Neural-network predictions for possibly hypothetical materials.

compound; symmetry; case; theory; remark; result
Mn2TcB(130) surface; Cmcm; -; ML-r2SCAN; -; adsorption energy of S by r2SCAN -2.63 eV
calcium; P63/mmc; iridium dissolved at low concentration; ML-r2SCAN; -; heat of solution from its element -0.23 eV
RhW2Bi5; I4/mmm; -; ML-r2SCAN; -; predicted band gap 0.00 eV
TiMgCu2O4; P2/c; -; ML-r2SCAN; -; hole mass 3.3 m_e
amorphous hafnium magnesium lanthanum oxide (Hf0.79Mg0.18La0.03O1.805); -; -; ML-r2SCAN with HSE06's shift; "a learned potential made the glass; this method failed a lab check"; predicted Tauc gap 5.56 eV
RbSiF6; P-1; -; ML-HSE06; -; predicted band gap 4.40 eV
MgZnF4; C2/m; F on Zn's site; ML-HSE06; further charges may be stable; transition level above valence band (0/-1) 2.11 eV
P-6m2 InSe(0001) on F-43m InAs(111)A; -; -; ML-r2SCAN+rVV10 with HSE06 band edges; -; valence offset (film less substrate) -1.08 eV